ZrRbTe2 (space group R-3m) | ML-r²SCAN | lowest volume plasmon energy Ep: 2.5 eV
Ho2Ir2Zn (space group Immm) | ML-r²SCAN | lowest volume plasmon energy Ep: 13.5 eV